Estimates for ideal, clean interfaces

## KDyS2(10-14) (R-3m)/AlAs(110) (F-43m)
ML-r2SCAN+rVV10 results
interfacial work of separation: 0.67 J m⁻²

## Pnma Nb2C(100) on I4/mmm Ca4As2O(001)
ML-r2SCAN+rVV10 results
remark: this method failed a lab check: work of separation
interfacial work of separation: 1.58 J m⁻²

## LaCd(111) (Pm-3m)/Ta(110) (Im-3m)
ML-r2SCAN+rVV10 results
interfacial work of separation: 2.47 J m⁻²

## Mo(110) bonded to YTaO4(−111)
ML-r2SCAN+rVV10 results
remark: this method failed a lab check: a work of adhesion's change between two substrates
interfacial work of separation: 1.68 J m⁻²

## TaSi2(10-10) (P6_422)/LaRu2(110) (Fd-3m)
ML-r2SCAN+rVV10 results
interfacial work of separation: 4.62 J m⁻²

## CrB4(001) (Pnnm)/Mo5Si3(101) (I4/mcm)
ML-r2SCAN+rVV10 results
interfacial work of separation: 4.53 J m⁻²

## Pm-3m HoTl(111) on I4/mmm TiAl3(101)
ML-r2SCAN+rVV10 results
interfacial work of separation: 2.6 J m⁻²

## HfRu(100) (Pm-3m)/SrHfO3(001) (Pnma)
ML-r2SCAN+rVV10 results
remark: this method failed a lab check: work of separation
interfacial work of separation: 2.47 J m⁻²

## CaCl2(110) (Pnnm)/LaBr3(10-10) (P6_3/m)
ML-r2SCAN+rVV10 results
interfacial work of separation: 0.32 J m⁻²

## Mo(110) on TiB(210) (FeB structure)
ML-r2SCAN+rVV10 results
remark: this method has passed no lab check, and failed one on pairs that react
interfacial work of separation: 4.79 J m⁻²

## I4/mmm MoSi2(101) on P213 RhSi(111)
ML-r2SCAN+rVV10 results
interfacial work of separation: 3.88 J m⁻²

## RuTe2(100) (Pa-3)/Na3OCl(100) (Pm-3m)
ML-r2SCAN+rVV10 results
interfacial work of separation: 0.77 J m⁻²

## Fm-3m ScSe(100) on Im-3m W(111)
ML-r2SCAN+rVV10 results
interfacial work of separation: 2.63 J m⁻²

## MnGa(001) (P4/mmm)/Al(111) (Fm-3m)
ML-r2SCAN+rVV10 results
interfacial work of separation: 3.32 J m⁻²

## P6/mmm BaAg5(0001) on Pm-3m TmAu(111)
ML-r2SCAN+rVV10 results
interfacial work of separation: 1.98 J m⁻²

## TaN(10-10) (P-62m)/Cu3Al(100) (Pmmn)
ML-r2SCAN+rVV10 results
interfacial work of separation: 3.2 J m⁻²

## CuGaTe2(110) (I-42d)/RbLuS2(10-14) (R-3m)
ML-r2SCAN+rVV10 results
interfacial work of separation: 0.46 J m⁻²

## SrF2(111) (Fm-3m)/KPrS2(0001) (R-3m)
ML-r2SCAN+rVV10 results
interfacial work of separation: 0.32 J m⁻²

## Ima2 Ba2In2O5(100) on F-43m GaSb(100)
ML-r2SCAN+rVV10 results
interfacial work of separation: 3.17 J m⁻²

## LaOCl(001) (P4/nmm)/InSe(0001) (R3m)
ML-r2SCAN+rVV10 results
interfacial work of separation: 0.19 J m⁻²

## BaPd(010) (Cmcm)/CuAu(101) (P4/mmm)
ML-r2SCAN+rVV10 results
interfacial work of separation: 1.69 J m⁻²

## Sn(100) (I4_1/amd)/Cu2O(110) (Pn-3m)
ML-r2SCAN+rVV10 results
remark: this method failed a lab check: work of separation
interfacial work of separation: 1.58 J m⁻²

## Pm-3m TiIr3(110) on P6422 TaSi2(10-10)
ML-r2SCAN+rVV10 results
interfacial work of separation: 5.97 J m⁻²

## V3Sb(100) (Pm-3n)/NbB(010) (Cmcm)
ML-r2SCAN+rVV10 results
interfacial work of separation: 4.55 J m⁻²